Approximate values from a learned model (not calculations).

* intermetallic Ru₆MoV (I4/mmm): ML-DFT (r2SCAN) reflectance at a wavelength of 550 nm 70.7 %
* AgCu2SiSe4 (I-42m): ML-DFT (r2SCAN) Debye temperature (Θ_D) 217 K
* Al2 Ge1 S6 Sr1 (C2/c): ML-DFT (r2SCAN) r²SCAN bandgap excluding SOC 2.52 eV
* intermetallic TaMoCo₄ (P3̄m1): ML-DFT (r2SCAN) visible light transmittance of a 10 nm film 15.5 %
* intermetallic Zr₄Co₅Pt (C2/m): ML-DFT (r2SCAN) B/G 2.66
* Al1 Ge6 O21 Y5 (P1): ML-PBE0 predicted minimum direct band gap 6.33 eV
* tantalum indium cobalt fluoride TaInCo₄F₁₂ (P4₂/mnm): ML-hybrid DFT (HSE06) predicted minimum direct band gap 3.48 eV
* Zn3TeSe2 (Cmc21): ML-r2SCAN+rVV10 predicted minimum direct band gap 1.85 eV
* ThRh (Cmcm): ML-DFT (r2SCAN) density of electronic states at ε_F 0.625 per eV per atom
* NbF₅ (niobium pentafluoride) (C2/m): ML-r2SCAN+rVV10 splitting of the top two valence bands 0.003 eV
* calcium zinc oxide CaZnO₂ (Cm), at 300 K: ML-DFT (r2SCAN) four-phonon scattering as a percentage of all scattering of heat-carrying phonons 7.6
* intermetallic BaIrZn₂ (Cmcm): ML-r2SCAN+rVV10 fraction of incident sunlight absorbed by an opaque specimen 43.0 %